ML estimates for known or invented materials:

We ran ML-r²SCAN+rVV10 on SrHfSnS4 in Pnma and found that its phonon free energy at 600 K is -161 meV atom⁻¹.